Machine-learning estimates, not calculations

| Crystal | System | Functional | Remark | (0/2+) charge transition level above the VBM [eV] |
|---|---|---|---|---|
| 4H-SiC | complex of a P substitutional on C and a Bi substitutional on C (P_C–Bi_C) | surrogate HSE06 | shallow levels aren't counted | 2.24 |